Surrogate-model predictions

1. hexagonal La2O3 (P-3m1), W on La's site next to interstitial H: surrogate HSE06 binding energy (W_La••• + Hᵢ• -> (W_La-Hᵢ)••••, positive means attraction) 0.22 eV